Machine-learning estimates for real and hypothetical materials (not first-principles results).

ML-r2SCAN+rVV10 run on SnBa2S3 (space group P-3m1, no. 164) finished: formation energy = -1.73 eV per atom
ML-r2SCAN run on Ti3Ge2Bi2Pd10 (space group C2/m, no. 12) finished: formation energy = -0.49 eV per atom
ML-r2SCAN+U run on Pt9O14S4Cl6 (space group P1, no. 1) finished: formation energy = -0.81 eV per atom
ML-r2SCAN run on Al2Zn2Rh3 (space group R-3m, no. 166) finished: formation energy = -0.72 eV per atom
ML-r2SCAN run on Hf16C5Sb3 (space group P4mm) finished: formation energy = -0.59 eV per atom
ML-r2SCAN+rVV10 run on PdTa2Te6 (space group C2/m, no. 12) finished: formation energy = -0.38 eV per atom
ML-r2SCAN run on Ga3ZnCo3 (space group P6_3mc, no. 186) finished: formation energy = -0.11 eV per atom
ML-r2SCAN run on IrPd2Zn4 (space group I4/mmm) finished: formation energy = -0.40 eV per atom
ML-r2SCAN run on Ti4Cr2Au2Ge3 (space group Ibam) finished: formation energy = -0.42 eV per atom
ML-r2SCAN run on Zr2PbO6 (space group P-31m, no. 162) finished: formation energy = -2.68 eV per atom
ML-r2SCAN run on LiPdPt2NbC2O3 (space group R3m) finished: formation energy = -1.05 eV per atom
ML-r2SCAN run on TaCu2Zn3 (space group P4/mmm) finished: formation energy = -0.07 eV per atom
ML-r2SCAN run on CoMg3La4 (space group P4/mmm, no. 123) finished: formation energy = -0.06 eV per atom
ML-HSEsol run on Tl6Cu3Mo2AuO6 (space group P21) finished: formation energy = -0.86 eV per atom
ML-r2SCAN run on Pb7Ba16GeO32 (space group P4/mmm, no. 123) finished: formation energy = -2.26 eV per atom
ML-r2SCAN run on Co3CrHf2 (space group R-3m, no. 166) finished: formation energy = -0.17 eV per atom
ML-r2SCAN run on IrCo4Y (space group Cmmm, no. 65) finished: formation energy = -0.21 eV per atom
ML-r2SCAN+U run on BeMnLa2O6 (space group R-3) finished: formation energy = -3.17 eV per atom
ML-r2SCAN run on Hg3Rb2CsBr6Cl3 (space group P-1, no. 2) finished: formation energy = -1.25 eV per atom
ML-HSE06 run on Be4MgTe4S (space group R3m, no. 160) finished: formation energy = -0.71 eV per atom
ML-r2SCAN run on Ru2Zn5Ti3Mg (space group I4/mmm, no. 139) finished: formation energy = -0.36 eV per atom
ML-r2SCAN run on TaHf14C10 (space group Pm-3m, no. 221) finished: formation energy = -0.83 eV per atom
ML-r2SCAN run on W2CuLi2O8 (space group P-1, no. 2) finished: formation energy = -2.12 eV per atom
ML-r2SCAN run on Mg3O2H2F4 (space group P2_1/c, no. 14) finished: formation energy = -2.95 eV per atom
ML-r2SCAN+rVV10 run on Y2InSnBi2 (space group P42/mmc) finished: formation energy = -0.65 eV per atom
ML-r2SCAN run on NdRhGe2 (space group Cmcm) finished: formation energy = -0.89 eV per atom
ML-r2SCAN run on Sc10MnP24Ru38Pt5 (space group P-31m) finished: formation energy = -0.85 eV per atom
ML-HSE06 run on Hg5Mg5Te6Se4 (space group P-4m2, no. 115) finished: formation energy = -0.73 eV per atom
ML-r2SCAN run on Zn2AgCr (space group P-3m1, no. 164) finished: formation energy = 0.03 eV per atom
ML-r2SCAN run on Ti3As2N2 (space group R-3m, no. 166) finished: formation energy = -1.25 eV per atom
ML-r2SCAN run on InBe4Ni (space group F-43m, no. 216) finished: formation energy = -0.05 eV per atom
ML-rev-vdW-DF2 run on Ga4B3N3Te3 (space group P3) finished: formation energy = -0.69 eV per atom